ML-r2SCAN+rVV10 gives RbCuTe (P63/mmc) a bulk elastic modulus of 34.0 GPa.
ML-r²SCAN gives crystalline FeN on ZrO2 (remark: a learned potential made the glass) a work of adhesion W_ad for rigid separation of 1.96 J m⁻².
ML-HSE06 with spin-orbit coupling where it matters, over all directions predicts that monoclinic GeTeS (P21/c) has an electron effective mass m* of 0.63 m_e.
ML-r2SCAN with HSE06's shift predicts that non-crystalline Sb58Ge10As6Ti26 (remark: a learned potential made the glass; this method failed a lab check) has an estimated Tauc gap of 1.08 eV.
ML-r2SCAN+rVV10 gives InOBr (Pmmn) (at 300 K) an isotope-pure lattice thermal conductivity (LTC) of 5.4 W/m-K.
ML-r²SCAN gives orthorhombic ThNi (Cmcm) a bulk elastic modulus of 94 GPa.
ML-r2SCAN+rVV10 gives bilayer NbNiSe5 (remark: this method failed a lab check) a work of separation W_sep of 0.353 J m⁻².
ML-r²SCAN gives the (010) surface plane of triclinic CaSiO3 (calcium metasilicate) (P-1) (from the bulk band edges) a valence band maximum below the vacuum level of 6.06 eV.
ML-r²SCAN gives the ZnO (10-10)–Ru2B3 interface an interface energy E_int of 1.12 J m⁻².
ML-r²SCAN predicts that cubic Sc4S3 (I-43d) has a formation energy from the elements of -1.72 eV per atom.
ML-HSE06+SOC predicts that Al0.125Ga0.875As0.5625Sb0.4375/In0.625Ga0.375P on GaSb(001) (remark: this method failed a lab check) has a valence band discontinuity ΔE_v (positive if higher in Al0.125Ga0.875As0.5625Sb0.4375) of 0.47 eV.
ML-r2SCAN+rVV10 with HSE06 band edges predicts that I-42d CuInSe2(110) on C2/m Ga2O3(100) has a valence band discontinuity ΔE_v (positive if higher in CuInSe2) of 2.85 eV.
ML-HSE06 gives a native lutetium interstitial (Lu_i) in cubic CaLu2O4 (Fd-3m) (remark: further charges may be stable) a (0/+) CTL above the VBM of 5.36 eV.
ML-r2SCAN+U gives monoclinic KVP2O7 (P21/c) an electron effective mass m* of 13.4 m_e.
ML-r²SCAN predicts that cubic CaP (calcium monophosphide) (Fm-3m) has a shear elastic modulus of 24.2 GPa.
ML-PBE0 predicts that triclinic ordered CaHf0.25Ti0.75SiO5 (P-1) has an electronic part of the relative permittivity (ε_el) of 3.56.